Calculated results with some random noise added

Within approximate HSE06, the 1NN complex of a single Be atom replacing Ga with substitutional C on the As site in zinc-blende GaAs is found to have an association energy for Be_Ga(-1) + C_As(-1) → Be_Ga–C_As(-2) of -0.35 eV.
Within approximate HSE06, the Mg_Hf-Nb_Hf complex in monoclinic HfO2 is found to have a binding energy associated with Mg_Hf(-2) + Nb_Hf(+1) → Mg_Hf–Nb_Hf(-1) of 0.77 eV.
The Ge_Y-Zr_Y pair in bixbyite Y2O3 was studied in approximate HSE06, where its thermodynamic 0/-1 level above the valence band equals 5.35 eV.
Within approximate HSE06, the nearest-neighbour pair of the Ga-on-Al substitution and the V_O defect in sapphire (Al2O3) is found to have a +2/0 thermodynamic level (from VBM) of 2.84 eV.
Migration of interstitial Na in CdTe (space group F-43m) (zinc-blende, charge +1) was studied in approximate HSE06, where its energy barrier for diffusion (excluding formation) (in all three dimensions) equals 0.42 eV.
Within approximate HSE06, the B_Si-V_Si complex in 3C-SiC (space group F-43m) (remark: B_Si–v_Si(0) can rearrange into a lower defect; B_Si–v_Si can rearrange into a lower defect) is found to have a transition level above valence band (0/-1) of 1.32 eV.
A H_i interstitial beside K in place of one Sn atom in litharge-type SnO was studied in approximate HSE06, where its neutral-state association energy equals 0.61 eV.
As on Ge's site next to Ga on Ge's site in germanium was studied in approximate HSE06, where its binding energy when E_F lies at mid-gap equals 0.69 eV.
Within approximate HSE06, interstitial H in the first coordination shell of one O atom in place of a host N atom in wurtzite GaN is found to have a binding energy (positive if they attract) (between neutral defects) of 2.08 eV.
Within approximate HSE06, Te replacing a Sb atom paired with a V_Ga vacancy in zinc-blende GaSb (space group F-43m) is found to have a complex binding energy, Te_Sb(+1) + v_Ga(-2) → Te_Sb–v_Ga(-1) of 1.14 eV.
Within approximate r2SCAN, Ga in interstitial configuration [+3] in YF3 (space group Pnma) (orthorhombic) is found to have a migration barrier (along [0 1 0]) of 2.23 eV.
N on interstitial sites in charge state +3 in rutile SnO2 was studied in approximate HSE06, where its kinetic barrier to long-range diffusion (along [0 0 1]) equals 1.08 eV.